Rough figures, taken from calculations and perturbed at random

We ran approximate HSE06 on Y on Hf's site next to a vacancy of O in monoclinic HfO2 (P21/c) (remark: at or just beyond a band edge in HSE06) and found that its ε(-2/-3) above the valence band maximum is 6.02 eV.